Machine-learning estimates, not calculations

cuprite Cu2O, single Na atom replacing Cu paired with I occupying one O site at nearest-neighbour distance; ML-estimated HSE06; binding energy (positive if they attract) (I_O(-1) + Na_Cu(0) → I_O–Na_Cu(-1)) 0.21 eV
elemental silicon, vanadium in an interstitial position paired with N in an interstitial position; ML-estimated HSE06; association energy (positive = bound) for (N_{i}–vanadium_{i}) (q = 0) from N_{i} (q = -1) + vanadium_{i} (q = +1) 2.29 eV
alpha-Al2O3, F in place of one O atom paired with Te at an O site; ML-HSE06; pair binding energy at total charge +5 -0.85 eV
wurtzite ZnO, first-neighbour pair formed by P substituting for O and an interstitial Mn atom; ML-predicted HSE06; binding energy at E_F = mid-gap 1.72 eV
β-Ga2O3, substitutional C on the Ga site as a nearest neighbour of interstitial F; ML-predicted HSE06; binding energy at E_F = the conduction band's bottom 1.15 eV
alpha-quartz SiO2 (P3221), substitutional S on the O sublattice next to a Cr atom at an interstitial site; ML-estimated HSE06; binding energy (positive if they attract) (S_O(0) + Cr_i(+1) → S_O–Cr_i(+1)) 0.3 eV
bulk 2H-WS2, complex of P at a W site and Si replacing a S atom; surrogate HSE06; binding energy for E_F pinned at the valence band's top 0.76 eV
InGaZnO4 (P2/m), Cd on Ga's site next to a vacancy of Zn, an ordered alloy; estimated HSE06; energy released by the reaction Cd_Ga(-1) + v_Zn(-1) → Cd_Ga–v_Zn(-2) -0.04 eV